Machine-learning estimates, not calculations

With estimated HSE06, we obtain for a Ca dopant on a Hf site paired with a Li dopant on a Hf site (Ca_{Hf}–Li_{Hf}) in monoclinic HfO₂ in P2₁/c, no. 14 a binding energy of the complex for Ca_{Hf}[-2] + Li_{Hf}[-3] -> (Ca_{Hf}-Li_{Hf})[-5] (positive if bound) of -1.05 eV. Calculations on W on Al's site next to a vacancy of O in alpha-Al2O3 in R-3c with ML-estimated HSE06 yield a binding energy of the complex for Fermi level at the valence band maximum (positive if bound) of -2.34 eV.